- Pm-3m TiIr3(110) on I-4 BAsO4(100): ML-r²SCAN+rVV10 with HSE06 band edges (remark: this method failed a lab check) electron Schottky barrier 1.85 eV
- BaNiSn2 (space group Cmmm): ML-DFT (r2SCAN) formation enthalpy -0.52 eV/atom
- Cd0.75Mg0.25S/In0.5Al0.5P on Ge(001): ML-HSE06 + spin-orbit coupling (remark: this method failed a lab check) VBO (Cd0.75Mg0.25S relative to In0.5Al0.5P) -0.92 eV
- InS (space group P63/mmc), neutral S vacancy, S-rich: ML-r²SCAN+rVV10 formation enthalpy 2.54 eV